ML estimates for real and hypothetical materials

formula	space group	system	functional	work function Φ [eV]
orthorhombic SrAg2S	Cmcm	(0 1 0) face	ML-r2SCAN	3.00